Estimates from a network trained on simulations for known or invented materials (not calculations).

[ML-r²SCAN] amorphous Al₀.₆₉Y₀.₂Si₀.₁₁O₁.₅₅₅ (remark: a learned potential made the glass): predicted energy gap including band tails = 4.32 eV
[ML-r²SCAN] sinoite (disilicon dinitride oxide): formation energy = -1.80 eV/atom
[ML-r²SCAN] ScPtPd (space group Cmcm), (001) surface: electron work function = 4.27 eV
[ML-HSE06] Dy4HfMo3O14 (space group P1): electronic part of the relative permittivity (ε_el) = 5.05
[ML-r²SCAN] CsYMgSe3 (space group Cmcm): formation energy = -1.85 eV/atom
[ML-r²SCAN] Pd₂Ga/Si(110), with Ca segregated at the interface: γ_int = 0.04 J/m²
[ML-r²SCAN+U] Ba₃CuFe₂O₉ (space group #164) (remark: without LO-TO splitting): highest phonon wavenumber at q = 0 (without LO–TO splitting) = 558 cm^-1
[ML-r²SCAN] crystalline RhRu/amorphous HfSiO₄ interface, with 2 interfacial O atoms per nm² (remark: a learned potential made the glass): W_sep (unrelaxed) = 0.95 J/m²
[ML-r²SCAN] Au₂CaGd (space group #225): shear modulus of elasticity = 26.3 GPa
[ML-r²SCAN] Y5Hf3SnS6 (space group Cm): bare plasma frequency ω_pl = 2.76 eV
[an ML model of a dielectric-dependent hybrid with spin–orbit coupling] K₀.₅Na₀.₅TaO₃/Ba₀.₅Ca₀.₅Zr₀.₂₅Hf₀.₇₅O₃ interface, coherently strained to (001)-oriented LSAT (remark: this method failed a lab check): ΔE_v (K₀.₅Na₀.₅TaO₃ relative to Ba₀.₅Ca₀.₅Zr₀.₂₅Hf₀.₇₅O₃) = 0.00 eV
[ML-r²SCAN] amorphous W₀.₆₄Ge₀.₃₆O₂.₆₄ (remark: a learned potential made the glass): dielectric constant κ (static) = 8.4